Properties predicted by machine learning for known or invented materials (not first-principles results)

* KCu4S4 [P-3m1], neutral Cu vacancy: ML-r2SCAN net magnetic moment of the vacancy supercell relative to the pristine supercell 0.00 μ_B
* TaNi₁₃Pd₂Mo₄ [P4/m, No. 83], neutral Va(Mo) defect: ML-r2SCAN net magnetic moment of the vacancy supercell relative to the pristine supercell 0.04 μ_B
* HoAu₂Ge [Pnma, No. 62], neutral Va(Ho) defect: ML-r2SCAN (remark: 4f moments left out) net magnetic moment of the vacancy supercell relative to the pristine supercell 0.00 μ_B
* SrCe₄Os₅Si₁₅ [I4, No. 79], neutral Va(Ce) defect: ML-r2SCAN net magnetic moment of the vacancy supercell relative to the pristine supercell 0.03 μ_B
* NaInSe2 [I-42d], neutral Na vacancy: ML-r2SCAN net magnetic moment of the vacancy supercell relative to the pristine supercell 0.21 μ_B
* Zr₈N₇ [P4/mmm, No. 123], neutral Va(N) defect: ML-r2SCAN net magnetic moment of the vacancy supercell relative to the pristine supercell 0.00 μ_B
* SbZn5Al2 [P-4m2], neutral Al vacancy: ML-r2SCAN net magnetic moment of the vacancy supercell relative to the pristine supercell 0.00 μ_B
* Ba(N3)2 [Fddd], neutral N vacancy: ML-r2SCAN net magnetic moment of the vacancy supercell relative to the pristine supercell 0.99 μ_B